A fitted model's guesses for known or invented materials

[ML-r²SCAN with HSE06 band edges] TaRu on β-Ga2O3(-201) (remark: this method failed a lab check): barrier height Φ_Bn = -0.05 eV
[ML-r²SCAN with HSE06 band edges] Ti3Ga/AlGaAs2(001) stack (remark: this method failed a lab check): barrier height Φ_Bn = 0.78 eV
[ML-r²SCAN with HSE06 band edges] Pd2As/InGaAs2(110) stack (remark: this method failed a lab check): barrier height Φ_Bn = 0.05 eV
[ML-r²SCAN with HSE06 band edges] LaCu2/AlP(001) stack (remark: this method failed a lab check): barrier height Φ_Bn = 0.32 eV
[ML-r²SCAN with HSE06 band edges] TiIr3 on GaN(10-10) (remark: this method failed a lab check): barrier height Φ_Bn = 1.13 eV
[ML-r²SCAN with HSE06 band edges] TiOs/SiGe(001) stack (remark: this method failed a lab check): barrier height Φ_Bn = 0.52 eV
[ML-r²SCAN with HSE06 band edges] V2C on c-BN(001) (remark: this method failed a lab check): barrier height Φ_Bn = 3.04 eV
[ML-r²SCAN with HSE06 band edges] TiNi3/H-terminated diamond(111) stack (remark: this method failed a lab check): barrier height Φ_Bn = 4.56 eV
[ML-r²SCAN with HSE06 band edges] Zr2Rh on GaAs(110) (remark: this method failed a lab check): barrier height Φ_Bn = 0.48 eV
[ML-r²SCAN with HSE06 band edges] RuAl/Si(111) stack (remark: this method failed a lab check): barrier height Φ_Bn = 0.64 eV
[ML-r²SCAN with HSE06 band edges] TiB/O-terminated diamond(110) stack (remark: this method failed a lab check): barrier height Φ_Bn = 3.08 eV
[ML-r²SCAN with HSE06 band edges] EuSi2 on Si(001), with segregated Ga (remark: this method failed a lab check): barrier height Φ_Bn = 0.57 eV
[ML-r²SCAN with HSE06 band edges] PdTe2 on GaN(10-10) (remark: this method failed a lab check): barrier height Φ_Bn = 1.23 eV
[ML-r²SCAN with HSE06 band edges] Ca2In/4H-SiC(000-1) stack (remark: this method failed a lab check): barrier height Φ_Bn = 2.37 eV
[ML-r²SCAN with HSE06 band edges] Rh2Sn/Si(001) stack, with interfacial Sr (remark: this method failed a lab check): barrier height Φ_Bn = 0.54 eV
[ML-r²SCAN with HSE06 band edges] LaGa2/Ga2AsP(110) stack (remark: this method failed a lab check): barrier height Φ_Bn = 1.02 eV
[ML-r²SCAN with HSE06 band edges] PtPb4/AlN(000-1) stack (remark: this method failed a lab check): barrier height Φ_Bn = 3.60 eV
[ML-r²SCAN with HSE06 band edges] CrP2 on Si(001) (remark: this method failed a lab check): barrier height Φ_Bn = 0.52 eV
[ML-r²SCAN with HSE06 band edges] La2Ni3/GaN(000-1) stack (remark: this method failed a lab check): barrier height Φ_Bn = 0.91 eV
[ML-r²SCAN with HSE06 band edges] Zr3Si2/AlSb(110) stack (remark: this method failed a lab check): barrier height Φ_Bn = 0.85 eV
[ML-r²SCAN with HSE06 band edges] RhPb/GaN(000-1) stack (remark: this method failed a lab check): barrier height Φ_Bn = 2.24 eV
[ML-r²SCAN with HSE06 band edges] Pd/Ge(110) stack (remark: this method failed a lab check): barrier height Φ_Bn = 0.65 eV
[ML-r²SCAN with HSE06 band edges] TiIr/Si(001) stack (remark: this method failed a lab check): barrier height Φ_Bn = 0.39 eV
[ML-r²SCAN with HSE06 band edges] CaSn3 on 3C-SiC(110) (remark: this method failed a lab check): barrier height Φ_Bn = 0.64 eV